Source of all values: a machine-learned model estimating the named method's output, not calculations or measurements. Some random noise has been added.

ML-predicted r2SCAN best-site segregation energy for a single Al interstitial at the Si(110) face beneath a layer of TaPt3 (remark: an idealized interface): -3.6 eV.
Entry for B at an interstitial site at the buried interface of Nb3Ga (relaxed from COD 1522559)-covered Si(111) (remark: an idealized interface): ML-predicted r2SCAN interface segregation energy (referenced to the dopant inside the semiconductor, negative if the best interface site attracts it) = about -3.8 eV.
Within ML-predicted r2SCAN, the segregation energy (best interface site versus semiconductor bulk, negative values favour pile-up) for the Zr2Cu/Si(001) heterointerface hosting interstitial Li (remark: an idealized interface) comes to about -0.2 eV.
With ML-predicted r2SCAN, the segregation energy (negative when the best interface site is more stable than a site inside the semiconductor) for substitutional Se at the PtGa2 (fluorite type)/Ge(111) interface (remark: an idealized interface) is -1.93 eV.
ML-predicted r2SCAN predicts the interfacial dopant segregation energy for a substitutional P atom at the junction of NbGe2 and Si(110) (remark: an idealized interface) to be about -1.22 eV.
Estimated segregation energy per dopant atom for interstitial Zr located at the SiGe3(001)/amorphous Tm0.7Al0.3O0.91N0.39 boundary (remark: an idealized interface; a learned potential made the glass) (ML-predicted r2SCAN): -6.33 eV.
The ML-predicted r2SCAN prediction for the segregation energy (final minus initial energy as the dopant leaves the semiconductor interior for the best interface site) of substitutional Zn at the interface between CoSi (FeSi type) and Si(110) (remark: an idealized interface) is -1.6 eV.
The ML-predicted r2SCAN number for the segregation energy (energy change on moving the dopant from inside the semiconductor to its most stable interface site) of Na at an interstitial site in the interfacial region of Zr5Si3/Si(111) (remark: an idealized interface) is -0.84 eV.
For Se on the Si sublattice where TaS2 meets Si(001) (remark: an idealized interface), the ML-predicted r2SCAN segregation energy (best interface site versus semiconductor bulk, negative values favour pile-up) is about -1.1 eV.
The ML-predicted r2SCAN segregation energy (minimum dopant energy over interface sites minus its energy within the semiconductor) for an interstitial Cu atom at an interface site in the Au/Si(111) stack (remark: an idealized interface) is -1.6 eV.
For substitutional Sb on the Ge site at the boundary between Ge(001) and a film of MoSi2 (remark: an idealized interface), the ML-predicted r2SCAN bulk-to-interface segregation energy is -1.53 eV.
Applied to an extra F atom between lattice sites at the interface of amorphous In0.9P0.1O1.6 on Si(001) (remark: an idealized interface; a learned potential made the glass), ML-predicted r2SCAN gives the dopant segregation energy (best interface site relative to the semiconductor interior, negative if the interface is preferred) as -2.4 eV.
Evaluating the energy of segregation (dopant at the optimal interface site minus dopant in the semiconductor) for an interstitial Zn atom at the junction of Ga and Si(001) (remark: an idealized interface) with ML-predicted r2SCAN gives -1.7 eV.
Applied to one Hf atom in an interstitial position at the boundary between SiGe(001) and a film of ScSi (remark: an idealized interface), ML-predicted r2SCAN gives the dopant segregation energy (positive if the dopant prefers the semiconductor interior to every interface site) as -2.7 eV.
Q: What is the ML-predicted r2SCAN best-site segregation energy for Sn substituting for Ge at the boundary between Ge(001) and a film of Hf2Ni (relaxed from COD 1524523) (remark: an idealized interface)? A: -0.6 eV.
The interfacial segregation energy that ML-predicted r2SCAN assigns to interstitial Ta sitting between the YB12 film and the Si(110) surface (remark: an idealized interface) is -1.9 eV.
